Neural-network predictions for known or invented materials (not calculations)

[ML-r2SCAN, quasi-harmonic to first order] neodymium aluminum bismuth telluride (Nd5Al5Bi6Te4) [#79]: mean linear thermal expansion at 300 K by r2SCAN = 13 10⁻⁶/K
[ML-r2SCAN, quasi-harmonic to first order] Mn-Co-Ga compound MnCo4Ga3 [#47]: mean linear thermal expansion at 300 K by r2SCAN = 12 10⁻⁶/K